Surrogate-model predictions

CuCrO2(1-102) (R-3m) covered by MgO(100) (Fm-3m) by estimated r²SCAN+rVV10 → separation work 1.71 J/m2
P63/mmc Hf(10-10) on P63/m Si3N4(11-20) by estimated r²SCAN+rVV10 (remark: this method failed a lab check: work of separation) → separation work 3.81 J/m2
F-43m BeS(111)B on Fd-3m ZnGa2O4(111) by estimated r²SCAN+rVV10 → separation work 3.22 J/m2
Ti2AlN(0001) (P63/mmc) covered by TiSi2(001) (Fddd) by estimated r²SCAN+rVV10 → separation work 4.46 J/m2
CdSe(0001)A (P63mc) covered by LiI(111) (Fm-3m) by estimated r²SCAN+rVV10 → separation work 0.77 J/m2
NbC(100) (Fm-3m) covered by TiAl(110) (P4/mmm) by estimated r²SCAN+rVV10 → separation work 2.6 J/m2
CdO(100) (Fm-3m) covered by Rh(111) (Fm-3m) by estimated r²SCAN+rVV10 (remark: this method failed a lab check: work of separation) → separation work 1.75 J/m2
P63/mcm Hf5Ge3(10-10) on I-43d Th3Sb4(110) by estimated r²SCAN+rVV10 (remark: this method failed a lab check: work of separation) → separation work 2.44 J/m2